# Neural-network predictions for known or invented materials

[ML-r²SCAN] amorphous ZrO₂ with a Mo₃Ir overlayer (remark: a learned potential made the glass): W_sep (unrelaxed) = 3.03 J/m2
[ML-r²SCAN] amorphous HfSiO₄ with a crystalline Nb₃Pt overlayer, with 7 interfacial O atoms per nm² (remark: a learned potential made the glass): W_sep (unrelaxed) = 1.73 J/m2
[ML-r²SCAN] amorphous HfSiO₄ with a crystalline W₃AlN₄ overlayer, with 2 interfacial O atoms per nm² (remark: a learned potential made the glass): W_sep (unrelaxed) = 1.43 J/m2
[ML-r²SCAN] amorphous HfO₂ with a FeSi₃ overlayer (remark: a learned potential made the glass): W_sep (unrelaxed) = 1.64 J/m2
[ML-r²SCAN] CoSr on amorphous HfO2 (remark: a learned potential made the glass): W_sep (unrelaxed) = 2.34 J/m2
[ML-r²SCAN] amorphous HfO₂ with a largely disordered RuZr overlayer (remark: a learned potential made the glass): W_sep (unrelaxed) = 3.89 J/m2
[ML-r²SCAN] amorphous HfO₂ with an Al₃Lu overlayer (remark: a learned potential made the glass): W_sep (unrelaxed) = 2.34 J/m2
[ML-r²SCAN] amorphous ZrO₂ with a crystalline AgNi overlayer (remark: a learned potential made the glass): W_sep (unrelaxed) = 1.00 J/m2
[ML-r²SCAN] amorphous SiO₂ with a La₃Sn overlayer (remark: a learned potential made the glass): W_sep (unrelaxed) = 2.46 J/m2
[ML-r²SCAN] amorphous Al₂O₃ with a W₃Re overlayer (remark: a learned potential made the glass): W_sep (unrelaxed) = 2.52 J/m2
[ML-r²SCAN] Hf3Ta on amorphous SiO2 (remark: a learned potential made the glass): W_sep (unrelaxed) = 3.39 J/m2
[ML-r²SCAN] amorphous Al₂O₃ with a largely disordered Mg overlayer, with 2 interfacial O atoms per nm² (remark: a learned potential made the glass): W_sep (unrelaxed) = 2.53 J/m2
[ML-r²SCAN] amorphous ZrO₂ with an AlAu overlayer (remark: a learned potential made the glass): W_sep (unrelaxed) = 2.04 J/m2
[ML-r²SCAN] amorphous HfO₂ with a crystalline Ti₃TaC₄ overlayer (remark: a learned potential made the glass): W_sep (unrelaxed) = 1.60 J/m2
[ML-r²SCAN] amorphous ZrO₂ with a crystalline Nb₃Ir overlayer (remark: a learned potential made the glass): W_sep (unrelaxed) = 3.56 J/m2
[ML-r²SCAN] amorphous ZrO₂ with a BaHf overlayer, with 2 interfacial O atoms per nm² (remark: a learned potential made the glass): W_sep (unrelaxed) = 3.21 J/m2
[ML-r²SCAN] amorphous ZrO₂ with a largely disordered TiPb overlayer, with 2 interfacial O atoms per nm² (remark: a learned potential made the glass): W_sep (unrelaxed) = 2.84 J/m2
[ML-r²SCAN] amorphous Al₂O₃ with a Pt₃Sb overlayer, with 4.5 interfacial O atoms per nm² (remark: a learned potential made the glass): W_sep (unrelaxed) = 1.85 J/m2
[ML-r²SCAN] Re3Zr on amorphous SiO2 (remark: a learned potential made the glass): W_sep (unrelaxed) = 2.23 J/m2
[ML-r²SCAN] Co3Sc on amorphous ZrO2 with 7 O/nm² between them (remark: a learned potential made the glass): W_sep (unrelaxed) = 3.78 J/m2
[ML-r²SCAN] crystalline MoC on amorphous Al2O3 with 4.5 O/nm² between them (remark: a learned potential made the glass): W_sep (unrelaxed) = 2.19 J/m2
[ML-r²SCAN] amorphous HfO₂ with a largely disordered Al₃Ca overlayer, with 2 interfacial O atoms per nm² (remark: a learned potential made the glass): W_sep (unrelaxed) = 2.68 J/m2
[ML-r²SCAN] largely disordered Sc3Ir on amorphous SiO2 (remark: a learned potential made the glass): W_sep (unrelaxed) = 3.66 J/m2
[ML-r²SCAN] amorphous SiO₂ with an In₃Tc overlayer (remark: a learned potential made the glass): W_sep (unrelaxed) = 0.07 J/m2